Estimates, from a fitted model

Columns: ML-estimated ionization energy [electronvolts]; ML-estimated thermal conductivity [W/(m K)]; ML-estimated volume per atom [Å^3]
Sn₃As₄: 5.1 12.5 24.5
CsNa₂As: 2.1 0.87 30.2
Sb2Te2.88Ce0.12: 4.8 1.00 32.2
AgH: 5.4 3.47 11.25
Na3NdSb2: 3.6 1.59 28.1
CoCl3 (C2/m): 7.9 1.93 21.6
TaTeH₆C₂Br₀.₀₅Cl₄.₉₅: 6.5 1.11 17.66
Rb₃As₂O₉ (P-3m1): 6.8 1.40 17.89